Estimates, from a fitted model

# ML-estimated dielectric constant; ML-estimated forbidden gap [eV]; ML-estimated thermal conductivity [W m⁻¹ K⁻¹]; ML-estimated bulk modulus [GPa]
Pb₀.₉Mg₀.₁TiO₃: 95, 3.7, 2.22, 78
Sr₂NiGe₅O₁₃: 9.6, 3.8, 2.48, 92
MnGeP₂: 14.2, 1.3, 13.2, 70
MgCo₂S₄: 12.2, 1.0, 4.85, 93
NaMgVO₄: 8.0, 3.5, 3.53, 83
B3Se: 8.1, 2.7, 34.0, 97
La₀.₉₉Sm₀.₀₁TiO₃: 19.6, 0.12, 4.65, 150
Lu₀.₄Sc₀.₆FeO₃: 23.9, 1.8, 5.2, 181
SrCe0.82Y0.18O2.925 [Pnma]: 22.0, 3.7, 2.77, 111
GeCr₄O₇: 12.7, 2.7, 4.46, 182
CaBiPO₅: 18.5, 3.9, 1.93, 72
HgH: 15.3, 2.4, 9.6, 20.7
Rb₃La₃In₂Sb₆O₂₄: 14.2, 3.6, 1.71, 93
LuH₂BrO₂: 11.2, 5.5, 1.81, 57
AgBi₀.₅Ir₀.₅S₂O₈: 10.0, 2.5, 1.34, 52
Ba2CdO2F2: 18.8, 3.8, 1.67, 73
Mg₀.₆₁Zn₀.₃₉S: 7.7, 4.3, 4.42, 65
PbTi₀.₁Hf₀.₉O₃: 113, 3.7, 1.67, 117
Sr₃Ta₂MgO₉: 27.4, 4.5, 2.98, 148
Ti0.64Sn0.36PbO3: 592, 3.4, 1.85, 96
Ba₃MgNb₂S₉: 33.7, 1.5, 0.67, 58
Na₃VO₄: 6.9, 3.7, 2.62, 47.4
Gd₄Ti₅Nb₃In₃O₂₈: 31.6, 3.6, 1.81, 163
SmGdS3: 20.7, 2.1, 1.27, 80